ML-PBEsol+SOC gives VFeHPt [P63/mmc] a room-temperature resistivity of 28.4 μΩ cm.
ML-DD-RSH-CAM gives Cr on the Mg site (CrMg) in MgSO3 [Pnma, orthorhombic] (remark: further charges may be stable) a (+1/0) defect level above the top of the valence band of 2.81 eV.
ML-HSE06 predicts that La4Ga2ReS6O5 [P4mm, tetragonal] has an ion-clamped dielectric constant of 5.54.
ML-r2SCAN+rVV10 with HSE06 band edges predicts that Mo2N(001) (I41/amd) on Cu2SnS3(010) (Cc) (remark: this method failed a lab check) has an n-type barrier height of 0.01 eV.